ML estimates (not first-principles results):

With ML-DFT (r2SCAN), we obtain for the Hf$_{2}$BN(10$\bar{1}$4) surface (space group R$\bar{3}$m) a directionally averaged tensile surface stress of 3.1 N/m. Calculations on the lanthanum oxybromide(100) surface (space group P4/nmm) with ML-DFT (r2SCAN) yield a directionally averaged tensile surface stress of 0.6 N/m. Calculations on the CeHfO$_{4}$(112) surface (space group I4$_{1}$/amd) with ML-DFT (r2SCAN) yield a directionally averaged tensile surface stress of 3.0 N/m. With ML-DFT (r2SCAN), we obtain for the Mn$_{3}$Al(10$\bar{1}$1) surface (space group P6$_{3}$/mmc) a directionally averaged tensile surface stress of 0.7 N/m. Calculations on the (20-21) surface of LaCu5 (space group P6/mmm) with ML-DFT (r2SCAN) yield a directionally averaged tensile surface stress of 1.3 N/m. Calculations on the (10-12) surface of SrLiP (space group P63/mmc) with ML-r2SCAN+rVV10 yield a directionally averaged tensile surface stress of 0.3 N/m. With ML-DFT (r2SCAN), we obtain for the HfYbZn$_{4}$(110) surface (space group P4/mmm) a directionally averaged tensile surface stress of 1.3 N/m. Calculations on the TiRuCoGa(331) surface (space group F$\bar{4}$3m) with ML-DFT (r2SCAN) yield a directionally averaged tensile surface stress of 2.7 N/m. With ML-DFT (r2SCAN), we obtain for the orthorhombic strontium hafnate(001) surface (space group Pnma) a directionally averaged tensile surface stress of 1.6 N/m. With ML-DFT (r2SCAN), we obtain for the calcium peroxide(110) surface (space group C2/c) a directionally averaged tensile surface stress of 0.6 N/m. With ML-DFT (r2SCAN), we obtain for the TiGe(110) surface (space group Fm$\bar{3}$m) a directionally averaged tensile surface stress of 1.8 N/m. With ML-DFT (r2SCAN), we obtain for the (100) surface of BiHgMgS3 (space group P21/m) a directionally averaged tensile surface stress of 0.3 N/m. Calculations on the SrFe$_{2}$Si$_{2}$(101) surface (space group I4/mmm) with ML-DFT (r2SCAN) yield a directionally averaged tensile surface stress of -0.1 N/m. With ML-r2SCAN+rVV10, we obtain for the Zr$_{5}$Se$_{8}$(20$\bar{1}$) surface (space group C2/m) a directionally averaged tensile surface stress of 0.2 N/m. With ML-r2SCAN+rVV10, we obtain for the rubidium arsenide(110) surface (space group Fm$\bar{3}$m) a directionally averaged tensile surface stress of 0.4 N/m. With ML-r2SCAN+rVV10, we obtain for the Ag$_{2}$CdGeSe$_{2}$S$_{2}$(010) surface (space group Fmm2) a directionally averaged tensile surface stress of 0.4 N/m. With ML-DFT (r2SCAN), we obtain for the (100) surface of W2Ge (space group Pmma) a directionally averaged tensile surface stress of 2.4 N/m. With ML-r2SCAN+U, we obtain for the CaZr(PO$_{4}$)$_{2}$(10$\bar{1}$) surface (space group P2$_{1}$/m) a directionally averaged tensile surface stress of 0.8 N/m. Calculations on the Na$_{2}$ZrTe$_{2}$Se(201) surface (space group C2/m) with ML-r2SCAN+rVV10 yield a directionally averaged tensile surface stress of 0.3 N/m. Calculations on the cobalt mononitride(111) surface (space group Cmcm) with ML-DFT (r2SCAN) yield a directionally averaged tensile surface stress of 1.9 N/m. With ML-DFT (r2SCAN), we obtain for the (001) surface of Sr2Cu(BO3)2 (space group C2/m) a directionally averaged tensile surface stress of 0.4 N/m. Calculations on the (001) surface of TlCrO4 (space group Cmcm) with ML-r2SCAN+U yield a directionally averaged tensile surface stress of 0.2 N/m. Calculations on the (10-11) surface of Nd2Y3NpCo3Ge8 (space group R3c) with ML-DFT (r2SCAN) yield a directionally averaged tensile surface stress of 0.9 N/m. With ML-r2SCAN+rVV10, we obtain for the (010) surface of Sr3SbTe4 (space group Cmmm) a directionally averaged tensile surface stress of 0.6 N/m. With ML-r2SCAN+rVV10, we obtain for the (111) surface of InTe (space group Fm-3m) a directionally averaged tensile surface stress of 0.9 N/m. With ML-DFT (r2SCAN), we obtain for the (110) surface of NiMnSn4 (space group I422) a directionally averaged tensile surface stress of 1.5 N/m. Calculations on the (100) surface of LaPd2In (space group Fm-3m) with ML-DFT (r2SCAN) yield a directionally averaged tensile surface stress of 0.6 N/m. Calculations on the YPtGa(210) surface (space group Pnma) with ML-DFT (r2SCAN) yield a directionally averaged tensile surface stress of 1.2 N/m. Calculations on the Y$_{3}$Ga$_{2}$Si$_{2}$(010) surface (space group Cmcm) with ML-DFT (r2SCAN) yield a directionally averaged tensile surface stress of 1.0 N/m. Calculations on the (001) surface of WBiS (space group Immm) with ML-DFT (r2SCAN) yield a directionally averaged tensile surface stress of 0.8 N/m. Calculations on the (001) surface of AgNbTe3 (space group Cmcm) with ML-DFT (r2SCAN) yield a directionally averaged tensile surface stress of 0.7 N/m. Calculations on the Tl$_{4}$BaFe$_{3}$F$_{12}$(100) surface (space group Im$\bar{3}$m) with ML-r2SCAN+U yield a directionally averaged tensile surface stress of 0.3 N/m.